According to ML-DFT-r2SCAN, amorphous Si0.8Ta0.13Al0.07O1.553N0.318 (remark: a learned potential made the glass) has an estimated electronic band gap taking tail states into account of 2.8 eV.
At the ML-r2SCAN+rVV10 level, amorphous Sb47Zn44Al9 oxide (remark: a learned potential made the glass) shows a Young's modulus (Y) of 100 GPa.
At the ML-r2SCAN+rVV10 with HSE06 band edges level, the tetragonal InGaAs2(100) [zincblende (110)]/tetragonal Ag2ZnSnS4(001) interface shows a valence-band offset (InGaAs2 minus Ag2ZnSnS4) of 0.4 eV.
According to ML-DD-RSH-CAM, Ge on P's site in CdP2 (space group P43212) (remark: further charges may be stable) has a (0/−) defect level above the top of the valence band of 0.8 eV.
At the ML-r2SCAN+rVV10 level, a CuC2H6SeCl(1 0 1) slab (space group P21/c) shows a surface energy γ of 0.2 J/m^2.
According to ML-DFT-r2SCAN, the Sc-Ca-Ag compound Sc2CaAg2 (space group P42/mnm) has a ρ(300 K) of 87 μΩ·cm.
According to ML-r2SCAN+rVV10, amorphous Hf0.74Si0.26O0.8N0.8 (remark: a learned potential made the glass) has a density ρ of 8.4 g/cm³.
According to ML-HSE06 with spin–orbit coupling, ZnS0.625Te0.375/In0.0625Ga0.9375P0.6875Sb0.3125 on Si0.25Ge0.75(001) (remark: this method failed a lab check) has a conduction-band offset (In0.0625Ga0.9375P0.6875Sb0.3125 minus ZnS0.625Te0.375) of 0.1 eV.
According to an ML model of a learned potential, amorphous Sb21Ge20Se40Te19 has a density ρ of 5.0 g/cm³.
At the ML-DFT-r2SCAN level, a dialuminum tritelluride(11-20) slab (space group R-3c) shows a VBM depth below vacuum of 5.5 eV.
According to ML-r2SCAN+rVV10, C6H6ClNO2 (space group P21/c) has an E_f of -0.3 eV atom⁻¹.
At the ML-r2SCAN+rVV10 level, amorphous Ge17Sb16Ga9Se58 (remark: a learned potential made the glass) shows a density ρ of 4.8 g/cm³.
At the ML-r2SCAN+rVV10 level, amorphous Al77O23 at 2.707 g/cm³ (remark: a learned potential made the glass) shows a per-atom formation energy of -0.9 eV atom⁻¹.
According to ML-DFT-r2SCAN, the (1 3 1) face of Co-Rh-Bi compound CoRhBi3 (space group Cmmm) has a surface energy γ of 0.4 J/m^2.
At the ML-HSE06 with spin–orbit coupling level, the GaAs0.4375Sb0.5625/In0.375Al0.625As0.75Sb0.25 heterojunction on a (001) GaAs substrate (remark: this method failed a lab check) shows a conduction-band offset (In0.375Al0.625As0.75Sb0.25 minus GaAs0.4375Sb0.5625) of -0.1 eV.
At the ML-r2SCAN on a learned potential's paths level, cadmium diffusing interstitially in CdGaAlSiAs4 (space group P-421m) (ion charge: 3, path: the easiest) shows a diffusion barrier of 0.3 eV.